Neural-network predictions for possibly hypothetical materials (not simulated directly):

Compound	Symmetry	System	Theory	Remark	Result
Nb2FeGe	Ama2	-	ML-r2SCAN	-	largest spin moment within a sphere 2.3 μB
Mg7 Y4	P-6m2, #187	-	ML-r2SCAN	-	rms Fermi velocity 3.2 ×10⁵ m/s
Al1 La6 Rh5	Immm, #71	-	ML-r2SCAN	-	elastic constant (C33) 105 GPa
Ca2 Ru1 Zn1	P4/mmm, #123	-	ML-r2SCAN	-	absorption of a small sphere in water (700 to 1350 nm) 5.2 μm²/μm³
Ba4Zn3Co2Pd3	R-3m	-	ML-r2SCAN	-	states at Fermi level 0.52 per eV per atom
Sc6PTe3Se2	C2/m	-	ML-r2SCAN	-	cohesive energy with spin-orbit coupling 4.8 eV/atom
F8 Np3 S6 Se2 Sn1	F-43m, #216	-	ML-r2SCAN+rVV10	-	distance to the next valence band of its spin 0.01 eV
S6 Ti2 Zr1	P-31m, #162	-	ML-r2SCAN+rVV10	-	distance to the next conduction band 0.1 eV
Ac1 K3 La2 S6	C2/m, #12	-	ML-r2SCAN with spin–orbit coupling	-	valence spin splitting coefficient α 0.000 eV Å
Si3O4	C222	(001) surface	ML-r2SCAN	-	tensile surface stress averaged over directions -0.4 N/m
C10H4CuSn2Se8	Pnnm	-	ML-r2SCAN+rVV10	-	least unscreened plasma energy over polarisations 0.1 eV
Al1 Fe1 Sc3	C2/m, #12	-	ML-r2SCAN	probably metallic, and in good metals electrons carry most of the heat	minimum lattice thermal conductivity 0.9 W/(m K)
In3 Ir2 Ti1 Zr2	Amm2, #38	-	ML-r2SCAN	-	unscreened plasma energy of free electrons 2.7 eV
Bi1 Ni5 Sn6	I4mm, #107	-	ML-r2SCAN	-	lowest plasmon 15 eV
Ta2IrTe6	C2/m	-	ML-r2SCAN+rVV10	-	predicted band gap with spin-orbit coupling 0.0 eV
Al4 As7 Cd1 Ga3 Se10	P1, #1	-	ML-r2SCAN	-	refractive index 2.7
Ca2 Ir3 Li1 Si4	P-1, #2	-	ML-r2SCAN	-	elastic constant (C66) 49 GPa
Au4 In1 Mn1	C2/m, #12	-	ML-r2SCAN	-	net moment 0.00 μB/atom
Sr2OS	I-42d	-	ML-r2SCAN	-	largest longitudinal g 142 mV m/N
Au1 Mg5 Zn4	P4/mmm, #123	-	ML-r2SCAN	-	interband ε2 (3 eV) 4.9
Ca2MgAs2	Cmc21	O on As's site, in the growth that favours it most	ML-r2SCAN+rVV10 with HSE06 band edges	further charges may be stable	formation energy with Fermi level at valence band top (charge -1) 3.8 eV
Fr2Te3As2Se2	P4mm	-	ML-r2SCAN+rVV10	-	hole mass (in the ab plane) 0.5 m_e
Cd3Te2O	Cc	interstitial O, in the growth that favours it most	ML-r2SCAN+rVV10 with HSE06 band edges	further charges may be stable	formation energy with Fermi level at valence band top (charge -1) 2.7 eV
Sc6Cu6BiMo3O23	Cm	at 300 K	ML-r2SCAN+U	-	lattice thermal diffusivity 1.0 mm²/s